Estimates, from a fitted model

# ML-estimated volume per atom [Å³]; ML-estimated shear modulus μ [GPa]; ML-estimated Debye temperature [K]
ScAuIn: 20.1 44.6 247
CaEuVO5: 13.56 47.3 410
LiRb5Mo4Cl2O12: 19.59 13.1 224
CoAg6S10Cl2O25: 15.01 11.7 231
Ba2SrNiSb2O: 28.7 23.1 196
Sb6Cl7: 30.3 7.7 153
LiC4N3 (Ima2): 13.91 7.4 285
Ca2Sn2Se3: 27.6 21.7 224